Task: estimate the ML-r²SCAN+rVV10 result for the (0001) trigonal Mg4Bi2O9 surface (P-3c1).
Answer: ionization energy 6.0 eV

Q: What does ML-DFT-r2SCAN give for the (100) monoclinic Y4SbO4Br surface (C2/m)?
A: The ionization energy is 3.1 eV.

Q: What does ML-DFT-r2SCAN give for the (100) monoclinic V4CaO11 surface (C2/m)?
A: The ionization energy is 8.7 eV.

Task: estimate the ML-DFT-r2SCAN result for the (110) orthorhombic Bi2Rh2NbLa surface (Pmn2_1).
Answer: ionization energy 3.6 eV

Task: estimate the ML-DFT-r2SCAN result for the (110) tetragonal SnCuPtRbSe4 surface (I-4).
Answer: ionization energy 4.4 eV

Q: What does ML-DFT-r2SCAN give for the (001) orthorhombic Zn3Cs2GeP4 surface (Ibam)?
A: The ionization energy is 1.4 eV.

Task: estimate the ML-r²SCAN+rVV10 result for the (111) cubic MgPm2Se4 surface (Fd-3m) (remark: 4f levels left out).
Answer: ionization energy 4.8 eV

Task: estimate the ML-DFT-r2SCAN result for the (10-11) rhombohedral CeLa3Rb3S8 surface (R-3m).
Answer: ionization energy 4.4 eV

Q: What does ML-r²SCAN+U give for the (11-20) hexagonal Ga4NiCaO8 surface (P6_3mc)?
A: The ionization energy is 6.0 eV.

Q: What does ML-r²SCAN+U give for the (001) monoclinic Sn3TeO6 surface (C2/c)?
A: The ionization energy is 5.6 eV.

Task: estimate the ML-r²SCAN+rVV10 result for the (11-21) trigonal Cd2SrCl6 surface (P-31m).
Answer: ionization energy 7.6 eV

Q: What does ML-DFT-r2SCAN give for the (10-1) monoclinic Ga3SrNa2GeS7 surface (C2)?
A: The ionization energy is 5.0 eV.